Estimated by a model fitted to DFT

monoclinic HfO2 in P21/c, complex of an I_O substitution and a Mn_Hf substitution; ML-predicted HSE06 (remark: shallow levels aren't counted); (-1/-2) level measured from the valence band maximum 4.58 eV
wurtzite GaN in P63mc, Be on Ga's site next to Na on Ga's site; ML-HSE06 (remark: shallow levels aren't counted); ε(0/-1) referenced to the valence band edge 0.95 eV